We used a machine-learned model to estimate what the named method would give for every value below; these are not calculations or measurements. Some random noise has been added.

The ML-predicted HSE06 number for the binding energy of the added interstitial of the Al_i defect added to the As4V cluster in diamond cubic elemental silicon (Fd-3m) (remark: all defects neutral) is 3.95 eV.
In the ML-predicted r2SCAN+rVV10 description of Cu3Au(111) on SrO(001) with H impurities at 5.3e14 cm⁻² between them (remark: this method failed a lab check: a work of adhesion's change between two substrates), the relaxed work of separation (impurity left on the energetically preferred surface) is about 1.2 J/m^2.
The ML-predicted r2SCAN value of the relaxed work of separation (impurity left on the energetically preferred surface) for Al(111)/TaB(111) with an amount of S equivalent to 0.17 ML between film and substrate (remark: not checked against measurements) is about 1.7 J/m^2.
This section concerns one Au atom in an interstitial position at the buried interface of Os-covered Ge(110) (remark: an idealized interface), whose minimum segregation energy (interface minus semiconductor interior, at the most favourable site) in ML-predicted r2SCAN is -2.0 eV.
For TiO2-terminated BaTiO3(001) covered first with 5.3 Cr atoms per square nanometre and then with Cd(0001) (remark: not checked against measurements), ML-predicted r2SCAN gives the separation energy per unit area (after relaxation, impurity kept on the side that minimizes the energy) as 1.3 J/m^2.
What does ML-predicted HSE06 give for the interstitial binding energy (relative to the existing neutral cluster and a distant neutral interstitial, positive if bound) of the defect in diamond cubic Si (#227) made by adding one Pd atom in an interstitial position to a vacancy decorated with three In on adjacent substitutional sites? about 2.11 eV.
System: the InMgV complex in α-Ge; functional: ML-predicted HSE06; vacancy-dopant cluster binding energy (amount by which the neutral cluster lies below all its isolated neutral parts): 2.5 eV.
The ML-predicted r2SCAN result for the interfacial work of separation of a layer of Cu(111) on a substrate of NaTaO3(010) with C impurities at 1.3e15 cm⁻² sandwiched between them (remark: not checked against measurements) is 0.4 J/m^2.
